# Estimates from a network trained on simulations (not first-principles results)

Within ML-DFT-PBEsol, Cr7Hf6 (R-3m, No. 166) is found to have a predicted VBM–CBM gap of 0.00 eV.

Fm-3m LaBi(100) on P63/mmc Ta2AlC(0001) was studied in ML-r2SCAN+rVV10 (remark: this method failed a lab check), where its W_sep equals 2.40 J/m².

amorphous Bi22.2Ta8Y4.4Sn1.8O63.6 was studied in ML-r2SCAN+rVV10 (remark: a learned potential made the glass), where its mass density equals 8.07 g/cc.

Within ML-r2SCAN with HSE06 band edges, V2C on Si(111) (remark: this method failed a lab check) is found to have a φ_Bn of 0.48 eV.

Within ML-DFT-r2SCAN, Cu2Y (P-1, No. 2) is found to have a direction-averaged coefficient of linear thermal expansion (CLTE) at room temperature of 14.4 ppm/K.

Ni2SmSbO6 (R3) was studied in ML-DFT-HSE06, where its ε_∞ equals 4.17.

SnAl2GaKP4 (P3m1, No. 156) was studied in ML-DFT-r2SCAN, where its predicted VBM–CBM gap equals 1.04 eV.

The (100) facet of LaSrGe3 (Cmcm, No. 63) was studied in ML-DFT-PBEsol, where its surface energy γ equals 0.75 J/m².